Properties predicted by machine learning for possibly hypothetical materials.

NpO6Sc2 in No. 136, Sc_Np + Np_Sc antisite pair, charge: 0 by ML-DFT (r2SCAN) → energy to exchange two nearby atoms 1.49 eV
HfTa4W in No. 12 by ML-DFT (r2SCAN) → plasma frequency 5.90 eV
F-43m ZnTe(110) on R-3c AlF3(01-12), fit 4 by ML-r2SCAN+rVV10 (remark: this method failed a lab check) → work of separation 0.32 J/m²
junction between AlGaAs (12.5% Al) and InAlSb (12.5% In), (001) orientation, at the in-plane lattice constant of InP by ML-HSE06+SOC (remark: this method failed a lab check) → hole barrier from the first layer into the second -0.42 eV
I4In2KTl in No. 10, V_Tl defect by ML-r2SCAN+rVV10 with HSE06 band edges (remark: further charges may be stable) → transition level above valence band (0/-1) 0.21 eV
C4Mn4Ti in No. 87 by ML-DFT (r2SCAN) → shear modulus 105 GPa
CoAl(110) bonded to ScN(001) (rock salt type) by ML-r2SCAN+rVV10 with HSE06 band edges → electron barrier -0.11 eV
CCrNa3O7P in No. 11, 300 K by ML-r2SCAN+U → isotopically pure lattice thermal conductivity 1.56 W/(m K)
CuMn2O2(SbO4)2 in P21/c by ML-hybrid DFT (HSE06) → electronic permittivity 5.51
W on diamond(001) by ML-r2SCAN with HSE06 band edges (remark: this method failed a lab check) → electron barrier 4.18 eV
S2SeY2 in No. 160, S_Y defect by ML-r2SCAN+rVV10 with HSE06 band edges (remark: further charges may be stable) → transition level above valence band (+1/0) 0.88 eV
Immm LiC(011) on R-3m Ca2PI(10-14) by ML-r2SCAN+rVV10 (remark: this method failed a lab check) → work of separation 0.55 J/m²